Estimated by a model fitted to DFT

At the surrogate r²SCAN+rVV10 level, Ti₃InN(111) grown on RbDyO₂(0001) (remark: this method failed a lab check: work of separation) shows a work of interfacial separation of 0.48 J/m2.
At the surrogate r²SCAN+rVV10 level, SrPd₅(0001) grown on KAs(001) (remark: this method failed a lab check: work of separation) shows a work of interfacial separation of 1.55 J/m2.
At the surrogate r²SCAN+rVV10 level, Pm-3m Pd3Sn(100) on Pm-3m CuAu3(100) shows a work of interfacial separation of 3.96 J/m2.
According to surrogate r²SCAN+rVV10, TbHg(111) grown on YIr₂(111) has a work of interfacial separation of 4.28 J/m2.
At the surrogate r²SCAN+rVV10 level, Co₂FeAl(110) grown on Pt₂B(0001) shows a work of interfacial separation of 4.06 J/m2.
According to surrogate r²SCAN+rVV10, Ag(100) grown on Sc₂Te₃(001) (remark: this method failed a lab check: work of separation) has a work of interfacial separation of 0.92 J/m2.
At the surrogate r²SCAN+rVV10 level, Fm-3m PbSe(100) on Fm-3m KBr(100) shows a work of interfacial separation of 0.23 J/m2.
According to surrogate r²SCAN+rVV10, Fd-3m Si(110) on R-3m NaYS2(10-14) has a work of interfacial separation of 0.78 J/m2.
At the surrogate r²SCAN+rVV10 level, BaMoO₃(100) grown on hexagonal NbN(101̄0) shows a work of interfacial separation of 2.45 J/m2.
According to surrogate r²SCAN+rVV10, I41/amd Sn(110) on P-1 Nb2Se9(001) (remark: this method failed a lab check: work of separation) has a work of interfacial separation of 0.69 J/m2.
According to surrogate r²SCAN+rVV10, LiGa(111) grown on Sr₃V₂O₈(0001) (remark: this method failed a lab check: work of separation) has a work of interfacial separation of 0.99 J/m2.
At the surrogate r²SCAN+rVV10 level, LiGa(110) grown on CoSi(100) shows a work of interfacial separation of 2.07 J/m2.